We used a machine-learned model to estimate what the named method would give for every value below; these are not calculations or measurements. Some random noise has been added.

For α-Al2O3 containing an extra Mo atom between lattice sites and the Sc interstitial as nearest neighbours, we find the estimated HSE06 pair binding strength (energy by which the neutral pair lies below its separate neutral constituents) to be about 1.06 eV.
Our estimated r2SCAN+rVV10 estimate of the relaxed work of separation (impurity left on the energetically preferred surface) for an overlayer of CuPd(110) on SiO2(111) (α-cristobalite structure) with Cl impurities at 8.6e14 cm⁻² at the buried interface (remark: this method failed a lab check: a work of adhesion's change between two substrates) is 0.24 J/m².
Estimated r2SCAN+rVV10 predicts the work of separation (relaxed separated slabs minus the joined interface, per unit area, with the impurity on its preferred side) for Ag(111) on tetragonal zirconia-type ZrO2(001) with 11.6 atoms of C per square nanometre trapped beneath the film (remark: this method failed a lab check: a work of adhesion's change between two substrates) to be 0.69 J/m².
With the estimated HSE06 functional, the pairwise binding energy for a single Fe atom replacing Ge and Al at an interstitial site on neighbouring sites in SiGe (remark: all defects neutral) works out to 2.43 eV.
The estimated r2SCAN prediction for the segregation energy per dopant atom of a single Ru interstitial sitting between the TiCu2Al (relaxed from COD 1541231) film and the Si(110) surface (remark: an idealized interface) is -1.93 eV.
We consider a pair of adjacent defects in wurtzite ZnO comprising the Na interstitial and an interstitial C atom (remark: all defects neutral), for which the estimated HSE06 defect-pair binding energy is 1.4 eV.
